A fitted model's guesses for possibly hypothetical materials

With ML-r2SCAN+rVV10 with HSE06 band edges, we obtain for 1L InSe/Pd(111) (remark: this method failed a lab check) a Φ$_{Bn}$ of 0.7 eV.
With ML-r2SCAN+rVV10 with HSE06 band edges, we obtain for AlF$_{3}$(01$\bar{1}$2) on BaSnO$_{3}$(100), fit 2 a valence band discontinuity ΔE$_{v}$ (positive if higher in AlF$_{3}$) of -4.6 eV.